According to ML-r2SCAN+rVV10, ZnMg3HfBa2O8 (No. 4) has a bulk modulus B0 of 110 GPa.
At the ML model of a dielectric-dependent hybrid + spin-orbit coupling level, the interface of Na0.5Ag0.5TaO3 with La0.5Y0.5ScO3, pseudomorphic on LaSc0.75In0.25O3(001) (remark: this method failed a lab check) shows a valence band offset ΔEv (positive if lower in La0.5Y0.5ScO3) of 0.44 eV.
At the ML-DFT (LDA) level, the (210) surface of HfIrSi (Pnma) shows a workfunction of 4.69 eV.
At the ML-DFT-PBEsol level, NiPdW (No. 44) shows a shear modulus of elasticity of 111 GPa.
According to ML-r2SCAN with HSE06's shift, glassy Te0.75In0.15Sb0.1 (remark: a learned potential made the glass; this method failed a lab check) has an estimated Tauc optical gap of 0.67 eV.
According to ML-DFT (r2SCAN), the RhAs/6H-SiC(000-1) contact has a specific interface energy γi of 1.02 J/m².
At the ML-DFT (r2SCAN) level, Pb2CdHf3CaBaS11 (No. 2) shows a hole effective mass mh* of 1.02 m_0.
At the ML-r2SCAN+rVV10 level, the cubic SrPd2(110)/rhombohedral LaAlO3(11-20) interface (remark: this method failed a lab check) shows a work of separation per unit area of 1.51 J/m².